Estimates for ideal, clean interfaces

compound & method & work of separation (WoS) [J/m^2] \\
\hline
Im-3m Nb(110) on C2/m TiO(001) & surrogate r2SCAN+rVV10 & 2.8 \\